# ML estimates for materials that may not exist

When the (010) facet of CrCaO4 [No. 63] is calculated with ML-r²SCAN+U, the surface energy γ is 0.4 J m⁻².
We ran ML-r²SCAN+rVV10 on the (010) surface of AgHgAlTe3 [Cm] and found that its E_vac − E_VBM is 5.3 eV.
We ran ML-r²SCAN on the (100) surface of NiInGaTiN4 [I-4] and found that its E_vac − E_VBM is 4.6 eV.
We ran ML-r²SCAN+rVV10, quasi-harmonic to first order on Ir2Bi6AgFr15 [No. 58] and found that its r2SCAN-calculated average linear thermal expansivity at T = 300 K is 28 ×10⁻⁶ K⁻¹.